Values estimated by a neural network for known or invented materials.

formula; space group; theory; shear modulus [GPa]
Mg5Pt3H20; I-4; ML-PBEsol; 25.9
CeTh2B6C3; R-3m; ML-r2SCAN; 130
Zr2OS3; P2_1/m; ML-r2SCAN+rVV10; 29.4
BaCa3Pt; Pm-3m; ML-r2SCAN; 14.2